According to ML-r²SCAN, a neutral nickel monovacancy in orthorhombic Ni4Pd6H [Cmmm, #65] (Ni-rich) has an E_f of 0.87 eV.
At the ML-r²SCAN+rVV10 with HSE06 band edges level, the Pm-3m ZrIr3(100)/F-43m BN(110) interface (remark: this method failed a lab check) shows an n-SBH of 3.13 eV.